Neural-network predictions for materials that may not exist

We ran ML-RPBE on the (0001) surface of Pb5As6 (space group R3m) and found that its energy of adsorption of COOH (GGA-RPBE) is 0.19 eV. We ran ML-DFT (r2SCAN) on Sn dissolved in Al at 450 K and found that its intergranular segregation free energy is -0.67 eV. When the (110) face of IrFe2O4 (space group I41/a) is calculated with ML-r²SCAN+U+rVV10, the E_surf is 1.56 J/m2. We ran ML-r²SCAN+rVV10 with HSE06 band edges on P42/nmc HgI2(001) on R-3m Sb2Te2Se(0001) and found that its valence band offset of HgI2 with respect to Sb2Te2Se is -1.45 eV. When the (001) face of PtSe (space group P42/mmc) (from the bulk band edges) is calculated with ML-hybrid DFT (HSE06), the ionisation energy is 6.12 eV. We ran ML-HSEsol on SrMg8Be16Cd7S32 (space group I-42m) and found that its estimated bandgap energy is 3.98 eV. We ran ML-r²SCAN+rVV10 on Ti-ended Ti5Si3(0001) with an Au(001) overlayer (remark: this method failed a lab check) and found that its separation work is 3.50 J/m2. We ran ML-r²SCAN+rVV10 with HSE06 band edges on K vacancy in K3Ag3As2 (space group R-3m) (remark: further charges may be stable) and found that its (1-/0) defect level above the top of the valence band is 0.09 eV.